Approximate values from a learned model for materials that may not exist.

Compound & Symmetry & Case & Functional & Remark & Result \\
\hline
PbNi(GaO3)2 & R-3 & (10-14) surface & ML-r2SCAN meta-GGA & - & surface energy 1.12 J/m2 \\
InGaSb (In content 12.5%)/InP, strained to Al$_{0.8125}$Ga$_{0.1875}$Sb (001) & - & - & ML-HSE06 + SOC & this method failed a lab check & hole barrier from the first layer into the second 0.77 eV \\
monoclinic MgPbSi$_{2}$O$_{6}$ & C2/c & - & ML-r2SCAN meta-GGA & - & static permittivity 12.4 \\
triclinic Ag$_{3}$K$_{3}$OF$_{4}$ & P-1 & - & ML-r2SCAN meta-GGA & - & mean electron mass 0.77 m_e \\
monoclinic Ga$_{2}$Ba$_{4}$O$_{7}$ & P2$_{1}$/c & K$_{\mathrm{Ba}}$ & ML-DD-RSH-CAM & further charges may be stable & transition level above valence band (+1/0) 1.34 eV \\
amorphous Ge$_{20}$As$_{41}$Sb$_{24}$Se$_{15}$ (at.%) & - & - & ML-r2SCAN+rVV10 & a learned potential made the glass & formation energy 0.05 eV/atom \\
cubic Cs$_{3}$SbTe$_{4}$ & I-43m & - & ML-r2SCAN meta-GGA & - & energy of formation -0.88 eV/atom \\
cubic Ge(110)/tetragonal ZnSiAs$_{2}$(110) stack & - & - & ML-r2SCAN+rVV10 with HSE06 band edges & - & valence offset (film less substrate) 0.74 eV \\
rhombohedral SnIn$_{2}$ZnO$_{6}$ & R3 & - & ML-r2SCAN meta-GGA & - & mean lattice thermal conductivity with one isotope of each element at 300 K by the Boltzmann equation in r2SCAN 7.3 W/(m K) \\
Rb2CeO3 & C2/m & - & ML-r2SCAN meta-GGA & without LO-TO splitting & top optical phonon 501 cm-1 \\
Y3Ag3Sb4 & I-43d & - & ML-r2SCAN+rVV10 & - & shear modulus 38.6 GPa \\
monoclinic ZnMnCaP$_{2}$ & P2$_{1}$/m & - & ML-r2SCAN meta-GGA & - & hole mass 0.76 m_e \\
rhombohedral CuLaO$_{2}$ & R-3m & Mg$_{\mathrm{Cu}}$ & ML-r2SCAN with HSE06 band edges & further charges may be stable & transition level above valence band (0/-1) 2.87 eV \\
trigonal Ho2AgIn3 & P3m1 & - & ML-r2SCAN meta-GGA & - & plasma frequency 2.02 eV \\
InPdO2 & R-3m & - & ML-HSEsol & - & estimated band gap 0.04 eV \\
rhombohedral Hf$_{3}$O & R-3c & - & ML-r2SCAN meta-GGA & - & bulk modulus 160 GPa \\
orthorhombic ScPrLi$_{3}$H$_{3}$S$_{3}$O$_{3}$ & Imm2 & - & ML-r2SCAN meta-GGA & - & mean electron mass 1.49 m_e \\
2L-NbTe$_{2}$Br$_{2}$ & - & - & ML-r2SCAN+rVV10 & this method failed a lab check & work of separation 0.239 J/m² \\
KTa$_{0.5}$Sb$_{0.5}$O$_{3}$/LaAl$_{0.75}$Y$_{0.25}$O$_{3}$, strained to LaScO$_{3}$ (001) & - & - & an ML model of a dielectric-dependent hybrid + SOC & this method failed a lab check & electron barrier from the first layer into the second 1.82 eV \\
tetragonal Sc$_{3}$LaO$_{6}$ & I4$_{1}$22 & - & ML-r2SCAN, quasi-harmonic to first order & - & mean linear thermal expansion at 300 K by r2SCAN 7.2 10⁻⁶/K \\
amorphous Ta48Sb21S31 & - & - & ML-r2SCAN meta-GGA & a learned potential made the glass & static dielectric constant 20.8 \\
film of LaPt$_{2}$ on GaP(001) & - & - & ML-r2SCAN with HSE06 band edges & this method failed a lab check & electron barrier 1.05 eV \\
trigonal Mg$_{2}$BaCl$_{6}$ & P-31m & - & ML-r2SCAN+rVV10, averaged at 300 K & - & mean hole mass 3.9 mₑ \\
orthorhombic CsTlCdF5 & Pmmm & - & ML-HSE06 hybrid DFT & - & estimated band gap 2.75 eV \\
amorphous Ge$_{0.87}$Al$_{0.13}$O$_{1.41}$N$_{0.35}$ & - & - & an ML model of a learned potential & - & density 3.56 g/cm³ \\
hexagonal ZnMgGe(0001) slab & P-62m & - & ML-DFT (PBEsol) & - & surface energy 0.80 J/m2 \\
monoclinic AuCuMnLa$_{3}$Te$_{6}$ & Cm & - & ML-r2SCAN meta-GGA & - & mean lattice thermal conductivity with one isotope of each element at 300 K by the Boltzmann equation in r2SCAN 0.61 W/(m K) \\
Ba$_{0.5}$Ca$_{0.5}$Hf$_{0.25}$Sn$_{0.75}$O$_{3}$/PbZr$_{0.25}$Ge$_{0.75}$O$_{3}$, strained to BiScO$_{3}$ (001) & - & - & an ML model of a dielectric-dependent hybrid + SOC & this method failed a lab check & hole barrier from the first layer into the second -1.45 eV \\
rhombohedral Sn$_{7}$Zn$_{9}$Ca$_{2}$Cs$_{6}$ & R-3m & - & ML-r2SCAN meta-GGA & without LO-TO splitting & top optical phonon 241 cm-1 \\
Ce4ThO10 & I4/m & - & ML-r2SCAN+U & - & mean electron mass 17.0 m_e \\
Si0.34375Ge0.65625/Si on Si0.75Ge0.25(001) & - & - & ML-HSE06 + SOC & this method failed a lab check & hole barrier from the first layer into the second 0.57 eV \\
monoclinic Zn$_{3}$Fe$_{8}$SiNi$_{2}$Ir$_{6}$ & Cm & - & an ML model of the bands' velocities (r2SCAN, with PBEsol's spin-orbit correction) & - & plasma energy in r2SCAN 3.22 eV \\